These calculated values have been blurred a little, so none is exact

Within approximate DFT-HSE06, Mg on Hf's site next to Sn on Hf's site in monoclinic HfO2 (P21/c) (remark: the host may rearrange around Mg_Hf–Sn_Hf(+1); a lower state of Mg_Hf–Sn_Hf(+1) may be missing; the host may rearrange around Mg_Hf(+1)) is found to have an E_bind for (Mg_Hf-Sn_Hf)^• from Mg_Hf^• + Sn_Hf^× (energy cost of separating the pair) of -0.05 eV.
Within approximate DFT-HSE06, Sb on Ge's site next to a vacancy of Ge in rutile GeO2 (P42/mnm) (remark: v_Ge(-4) may not be converged; v_Ge can rearrange into a lower defect) is found to have an E_bind for (Sb_Ge-V_Ge)′′′ from Sb_Ge^• + V_Ge′′′′ (energy cost of separating the pair) of 1.57 eV.
The As_Si–As_Si complex in alpha-quartz SiO2 (P3221) was studied in approximate DFT-HSE06 (remark: the host may rearrange around As_Si–As_Si(-2)), where its E_bind for (As_Si-As_Si)′′ from As_Si′ + As_Si′ (energy cost of separating the pair) equals 0.73 eV.
Interstitial F next to interstitial F in 4H-SiC (P63mc) was studied in approximate DFT-HSE06 (remark: the host may rearrange around F_i–F_i(+2)), where its E_bind for (F_i-F_i)^•• from F_i^• + F_i^• (energy cost of separating the pair) equals 0.98 eV.